Output of a DFT surrogate (not calculations).

Calculations on the a-HfSiO$_4$–largely disordered AlPt interface with ML-r²SCAN (remark: a learned potential made the glass; this method failed a lab check) yield an effective work function of 4.32 eV. With ML-r²SCAN, we obtain for the a-Al$_2$O$_3$–Tc$_3$Si interface (remark: a learned potential made the glass; this method failed a lab check) an effective work function of 4.24 eV. Calculations on the a-ZrO$_2$–Nb$_3$Ga interface with ML-r²SCAN (remark: a learned potential made the glass; this method failed a lab check) yield an effective work function of 3.98 eV. Calculations on HfTi on amorphous HfSiO4 with 7 O/nm² between them with ML-r²SCAN (remark: a learned potential made the glass; this method failed a lab check) yield an effective work function of 3.91 eV. With ML-r²SCAN, we obtain for the a-Al$_2$O$_3$–Ru$_3$Hf interface, with 4.5 interfacial O atoms per nm² (remark: a learned potential made the glass; this method failed a lab check) an effective work function of 4.64 eV. With ML-r²SCAN, we obtain for the a-ZrO$_2$–crystalline Mo$_3$Ru interface (remark: a learned potential made the glass; this method failed a lab check) an effective work function of 4.07 eV. Calculations on Ru3Ta on amorphous SiO2 with ML-r²SCAN (remark: a learned potential made the glass; this method failed a lab check) yield an effective work function of 4.23 eV. With ML-r²SCAN, we obtain for NiPb on amorphous Al2O3 (remark: a learned potential made the glass; this method failed a lab check) an effective work function of 4.15 eV. Calculations on crystalline NbZrN2 on amorphous ZrO2 with ML-r²SCAN (remark: a learned potential made the glass; this method failed a lab check) yield an effective work function of 3.52 eV. Calculations on the a-ZrO$_2$–Cr$_3$Pt interface with ML-r²SCAN (remark: a learned potential made the glass; this method failed a lab check) yield an effective work function of 4.26 eV. Calculations on the a-Al$_2$O$_3$–crystalline Ti$_3$TaN$_4$ interface, with 4.5 interfacial O atoms per nm² with ML-r²SCAN (remark: a learned potential made the glass; this method failed a lab check) yield an effective work function of 5.22 eV. Calculations on the a-Al$_2$O$_3$–Mn$_3$Ta interface with ML-r²SCAN (remark: a learned potential made the glass; this method failed a lab check) yield an effective work function of 3.99 eV.